Machine-learning estimates for materials that may not exist (not first-principles results)

ML-HSE06 hybrid DFT run on Sc4GeSb2Te4 in P2/m finished: predicted bandgap = 0.00 eV
ML-HSE06 hybrid DFT run on rhombohedral GeSb₂Se₄ in R3m, no. 160 finished: predicted bandgap = 0.22 eV
ML-HSE06 hybrid DFT run on NaZrSe2 in I41/amd finished: predicted bandgap = 0.00 eV
ML-HSE06 hybrid DFT run on tetragonal Sr₁₁P₄O₂₄ in I4₁/a, no. 88 finished: predicted bandgap = 5.15 eV
ML-HSE06 hybrid DFT run on Y7LuMn8Te20 in P-4m2 finished: predicted bandgap = 1.22 eV
ML-HSE06 hybrid DFT run on hexagonal Sc₄C₂SbF₂ in P6₃/mmc, no. 194 finished: predicted bandgap = 0.00 eV
ML-HSE06 hybrid DFT run on monoclinic Li₂UOS₂ in C2/m, no. 12 finished: predicted bandgap = 2.21 eV
ML-HSE06 hybrid DFT run on tetragonal Be₂Sn₉S₂₀ in P-42m, no. 111 finished: predicted bandgap = 1.81 eV
ML-HSE06 hybrid DFT run on PaHPo2 in R3m finished: predicted bandgap = 1.07 eV
ML-DD-r²SCANH with spin-orbit coupling run on monoclinic Sr₂MgAl₂N₄ in C2/c, no. 15 finished: predicted bandgap = 4.05 eV
ML-HSE06 hybrid DFT run on monoclinic Pb₂Hf₃O₈ in C2/m, no. 12 finished: predicted bandgap = 3.82 eV
ML-HSE06 hybrid DFT run on triclinic La₉Sc₆Zn₂Cu₂₂Sn₆ in P1, no. 1 finished: predicted bandgap = 0.00 eV